Machine-learning estimates.

[ML-DFT (r2SCAN)] triclinic K₂Cu₅Si₄O₁₄ (No. 2): minimum lattice thermal conductivity = 1.19 W/(m K)
[ML-hybrid DFT (HSE06)] rhombohedral NaTmO₂ (No. 166): electronic polarisability = 5.32 Å³ per formula unit
[ML-DFT (r2SCAN)] monoclinic AgGa₅In₆ (No. 12): rms Fermi velocity = 11.5 ×10⁵ m/s
[ML-r²SCAN+U] Sr4VO6 (R-3c): refractive index = 2.07
[ML-hybrid DFT (HSE06)] LiMgGaF6 (P-3m1): electronic polarisability = 5.67 Å³ per formula unit
[ML-r²SCAN+rVV10] monoclinic Mg₈Te₆SO (No. 5): longitudinal sound speed = 4.24 km/s
[ML-r²SCAN shifted to the HSE06 gap] orthorhombic Sb₂OS₂ (No. 36): refractive index at 589 nm = 4.10
[ML-r²SCAN+U] BaPdF6 (I4/mmm): volume = 16.7 Å³ per atom
[ML-DFT (r2SCAN)] trigonal SrTiTeO₆ (No. 149), temp. 300 K: lattice thermal diffusivity = 2.78 mm²/s
[ML-DFT (r2SCAN)] hexagonal In₂Au₃Zn₆ (No. 189): rms Fermi velocity = 9.2 ×10⁵ m/s
[ML-DFT (r2SCAN)] orthorhombic LuInGe₂ (No. 62): interband ε2 (3 eV) = 20.3
[ML-r²SCAN with HSE06 band edges] tetragonal Al₄C₂SeS (No. 82), substitutional cobalt on the aluminum site (Co_Al), growth conditions giving the lowest defect formation energy (remark: further charges may be stable): formation energy with Fermi level at valence band top (charge 0) = 2.95 eV
[ML-r²SCAN+rVV10] R-3m KPrS2(0001) on Fd-3m Bi2Sn2O7(110): interface dipole = -2.23 eV
[ML-r²SCAN + spin-orbit coupling] tetragonal ZnBeS₂ (No. 115): conduction spin splitting coefficient α = 0.0614 eV Å
[ML-r²SCAN+U shifted to the HSE06 gap] BaCoSbO5 (C2/c): onset of direct absorption at 1 per μm = 2.99 eV
[ML-r²SCAN shifted to the HSE06 gap + spin-orbit coupling] YMg3Bi3 (R-3): efficiency of an ideal solar cell 0.5 μm thick by direct absorption = 13.0 %
[ML-DFT (r2SCAN)] orthorhombic Ba₄Mg₂Ta₃Cr₂₄Co₆ (No. 65): lead of parallel spins over the best other order = -96 meV per magnetic atom
[ML-DFT (r2SCAN)] MgIrGa (Cmcm): interband ε2 (1.25 eV) = 15.8
[ML-r²SCAN+rVV10] Cs2AcNpSe4 (P2/m): magnetisation = 0.168 T
[ML-DFT (r2SCAN)] tetragonal Pr₆SnTe (No. 123): volume = 31.2 Å³ per atom
[ML-r²SCAN+U] SrCuMgF6 (C2): elastic constant (C13) = 52 GPa
[ML-DFT (r2SCAN)] orthorhombic CeAgMn₂ (No. 63): lowest plasmon = 11.6 eV
[ML-r²SCAN+U] triclinic V₆O₇F₅ (No. 1), temp. 300 K: heat capacity weighted anharmonic linewidth percent of frequency = 1.28
[ML-DFT (r2SCAN)] tetragonal Sr₂ZnGa₄Al₃ (No. 115): daylight through a 10 nm film = 15.5 %
[ML-DFT (r2SCAN)] cubic CoInSi (No. 216): wavelength (dip in reflectance) = 498 nm
[ML-DFT (r2SCAN)] Y2CoAuAl6 (P4mm): interband ε2 (5 eV) = 7.91
[ML-DFT (r2SCAN)] tetragonal Mg₅F₃ (No. 140): reflectance (650 nm) = 62.1 %
[ML-DFT (r2SCAN)] HfTiZn2In (Amm2): reflectance (650 nm) = 53.5 %
[ML-r²SCAN+rVV10 and r²SCAN] rhombohedral MnS₂ (No. 160): electron polaron binding = 10 meV
[ML-DFT (r2SCAN)] Ca5GeBi3Pt4Rh3 (P-6m2): reflectance (550 nm) = 48.8 %
[ML-r²SCAN shifted to the HSE06 gap] hexagonal K₃NbF₈ (No. 186): onset of direct absorption at 10 per μm = 7.18 eV
[ML-hybrid DFT (HSE06)] AgGa2O3F (P21/m): estimated band gap with spin-orbit coupling = 2.55 eV